## CaCu3O4 in Cmmm
ML-r2SCAN results
formation energy: -1.35 eV/atom

## C9H20ClO3PV in P-1
ML-r2SCAN+rVV10 results
formation energy: -0.43 eV/atom